Predictions of a model fitted to DFT for materials that may not exist (not simulated directly):

When CrCu2SbO6 in C2/m is calculated with ML-r2SCAN+U, the average sound speed v_avg is 3.82 km/s.
We ran ML-r2SCAN+rVV10 on ZrInAuTe3 in Pban and found that its average sound speed v_avg is 1.68 km/s.
When La4SbSe3 in Cmmm is calculated with ML-r2SCAN+rVV10, the average sound speed v_avg is 2.67 km/s.
When TiMnS5 in P2_1/m is calculated with ML-r2SCAN+rVV10, the average sound speed v_avg is 3.00 km/s.
When ZnCoLa2N in P4/mmm is calculated with ML-r2SCAN, the average sound speed v_avg is 2.73 km/s.
We ran ML-r2SCAN+rVV10 on PtPdHf2Se8 in P2/m and found that its average sound speed v_avg is 1.82 km/s.
When ScFe2Si in Fm-3m is calculated with ML-r2SCAN, the average sound speed v_avg is 4.10 km/s.
When Ru2SrSe2 in I4/mmm is calculated with ML-r2SCAN, the average sound speed v_avg is 2.37 km/s.
When RuOs3Ga6Sc10 in Cm is calculated with ML-r2SCAN, the average sound speed v_avg is 3.10 km/s.
When Sc3Se4 in Cmmm is calculated with ML-r2SCAN, the average sound speed v_avg is 3.46 km/s.
We ran ML-r2SCAN on V6Pt5Zn in Pmmn and found that its average sound speed v_avg is 3.16 km/s.
When Rb2LiYCl6 in Fm-3m is calculated with ML-r2SCAN+rVV10, the average sound speed v_avg is 2.48 km/s.
When SnMnCo2 in Fm-3m is calculated with ML-r2SCAN, the average sound speed v_avg is 3.50 km/s.
We ran ML-r2SCAN on Nb4TaHf in Cmmm and found that its average sound speed v_avg is 2.02 km/s.
When Ba2FeCO3F5 in P2_1/c is calculated with ML-r2SCAN+U, the average sound speed v_avg is 2.67 km/s.
We ran ML-r2SCAN+rVV10 on Ga5P3Se3 in Pmm2 and found that its average sound speed v_avg is 3.12 km/s.